Predictions of a model fitted to DFT (not simulated directly)

ScPt5Sb in No. 123 was studied in ML-r²SCAN, where its reflectance (633 nm) equals 64.5 %.
Within ML-r2SCAN+rVV10, amorphous Hf74Ni26 oxide (remark: a learned potential made the glass) is found to have a mean bond length of 2.102 Å.
Within ML-r2SCAN+U, Mn2Cr2FeF17 in No. 84 is found to have a largest atomic moment of 3.83 μB.
Within ML-r²SCAN, Ba6MgSi2 in Immm is found to have a lowest plasma frequency of 0.89 eV.
Vac_B^{×} in strontium hexaborate in No. 40 (boron chemical potential at its upper limit) was studied in ML-r²SCAN, where its change of net moment equals 0.99 μB.
BaLa2Ga2O7 in C2 was studied in ML-HSE06, where its reflectance below the gap equals 0.107.
Y4CuGeSbIr in No. 2 was studied in ML-r²SCAN, where its magnetisation equals 0.029 T.
Within ML-r2SCAN+rVV10 shifted to the HSE06 gap, Ba4O3S in Cmmm is found to have a refractive index at 589 nm of 2.08.
Within ML-r²SCAN, a neutral Zr vacancy in Te4Zr14F23 in Cmmm (Zr-rich) is found to have a unrelaxed formation energy of 3.64 eV.
CoScTeO6 in No. 149 was studied in ML-r2SCAN+U, where its vibrational free energy (100 K) equals 78.6 meV/atom.
P4/mmm FePt(100) on I4/mmm Ba2PbO4(001) was studied in ML-r2SCAN+rVV10 with HSE06 band edges (remark: this method failed a lab check), where its hole barrier equals 2.64 eV.
KTa2SiMo4 in I4/mmm was studied in ML-r²SCAN, where its permittivity at 633 nm (ε1) equals 7.3.
Within ML-r²SCAN, Gd2Zr3In2O12 in No. 2 is found to have an elastic constant (C11) of 295 GPa.
TiV11O18 in No. 2 was studied in ML-HSE06, where its largest atomic moment equals 1.66 μB.
Within ML-r2SCAN with HSE06 band edges, Ti on In's site in AgIn5S8 in F-43m (in the growth that favours it most) (remark: further charges may be stable) is found to have a formation energy with Fermi level at valence band top (charge 0) of 0.30 eV.
Within ML-HSE06, BiMg2O2(PO4) in Cmcm is found to have a reflectance below the gap of 0.082.